Approximate values: calculated results with some random noise added.

Within the approximate HSE06 approximation, the complex binding energy for neutral pair from neutral constituents (positive = bound) for a defect pair of P incorporated on the Ge sublattice and a H interstitial defect (P(Ge)–H(i)) in zinc-blende SiGe (F-43m, ordered alloy) takes the value 1.40 eV.
The W_sep (unrelaxed) obtained with approximate r²SCAN for the crystalline Pd3Ir–a-HfSiO4 interface (remark: a learned potential made the glass) is 0.9 J m-2.
The approximate dielectric-dependent hybrid+SOC conduction band lineup (Ba0.5Sr0.5Sn0.5Ti0.5O3 measured from CaZr0.75Hf0.25O3) for the CaHf0.25Zr0.75O3–Ba0.5Sr0.5Sn0.5Ti0.5O3 heterointerface grown on SrTiO3(001) (remark: this method failed a lab check: barrier for electrons) is -1.2 eV.
For Ni diffusing interstitially in β-gallia (q = +2, unpaired electrons: 2), approximate r²SCAN gives the migration energy along [0 1 0] as about 0.50 eV.
